Rough figures, taken from calculations and perturbed at random

| Formula | Symmetry | Case | Theory | Remark | (+6/+4) level measured from the valence band maximum [eV] |
|---|---|---|---|---|---|
| HfZrO4 | Pc | substitutional Al on the Hf sublattice next to a N_O substitution, an ordered alloy | approximate HSE06 | the host may rearrange around Al_Hf–N_O(+6); Al_Hf–N_O(+6) may not be converged; Al_Hf–N_O(+4) has rearranged away from the named sites | 1.08 |